Output of a DFT surrogate:

Compound	Symmetry	Method	Result
Hf6NiAs2	P-62m, No. 189	ML-r²SCAN	rms Fermi velocity 4.0 ×10⁵ m/s
Sc6CuSe2S2	Cmcm, No. 63	ML-r²SCAN	resistivity times mean free path 24 ×10⁻¹⁶ Ω m²
Ba3Mg5Ga2BiPt6	P4mm	ML-r²SCAN	reflectance (dip in reflectance) 41 %
Sr5Pd2Mg	I4/mcm, No. 140	ML-r²SCAN	density 4.0 g/cm³
N-terminated Ta2N (11−21) covered by Mg (0001)	-	ML-r2SCAN+rVV10	spacing 1.4 Å
Mg6Ir2Ga	Immm, No. 71	ML-r²SCAN	daylight through a 10 nm film 26 %
Mn5RuZn4	P4/mmm, No. 123	ML-r²SCAN	elastic constant (C11) 157 GPa
Te13Fe3	Amm2, No. 38	ML-r²SCAN	daylight through a 10 nm film 20 %
Y2PdAl2	P63/mmc, No. 194	ML-r²SCAN	volume 22 Å³/atom
La6BiSe5	C2/m, No. 12	ML-r2SCAN+rVV10	rms Fermi velocity 5.2 ×10⁵ m/s
InGaAg3Cl7	P-1, No. 2	ML-r2SCAN+rVV10 and r2SCAN	electron polaron mass 1.5 m_e
Mg6Pt	R-3m, No. 166	ML-r²SCAN	width of hyperbolic range 0.00 eV
In2CaO4	P3m1, No. 156	ML-PBE0	predicted least direct gap 3.7 eV
Mn4IrCu3	P4mm, No. 99	ML-r²SCAN	lowest plasma frequency 2.1 eV
Ga5Ag6Sn	Cmmm, No. 65	ML-r²SCAN	resistivity times mean free path 10 ×10⁻¹⁶ Ω m²
Y4SiSSe2	P2/m	ML-r2SCAN+rVV10	hydrostatic bulk modulus 80 GPa